Machine-learning estimates, not calculations

[estimated HSE06] monoclinic hafnium oxide (space group No. 14), complex formed by copper in an interstitial position and an aluminum-for-hafnium substitution (Cuᵢ–Al_{Hf}): complex binding energy for neutral defects (positive if bound) = 5.22 eV
[estimated HSE06] diamond cubic silicon, complex formed by the silicon self-interstitial and carbon in an interstitial position (Siᵢ–Cᵢ): complex binding energy for Cᵢ⁰ + Siᵢ⁰ -> (Cᵢ–Siᵢ)⁰ (positive if bound) = 3.27 eV
[surrogate HSE06] β-Ga2O3 (space group C2/m), Ba on Ga's site next to C on O's site: complex binding energy for Ba_{Ga}⁻ + C_{O}⁺ -> (Ba_{Ga}–C_{O})⁰ (positive if bound) = 1.34 eV
[ML-estimated HSE06] alpha-alumina (space group No. 167), complex formed by a tellurium-for-oxygen substitution and a lutetium-for-aluminum substitution (TeO–LuAl): complex binding energy for Lu_{Al}⁰ + Te_{O}⁰ -> (Lu_{Al}–Te_{O})⁰ (positive if bound) = 0.31 eV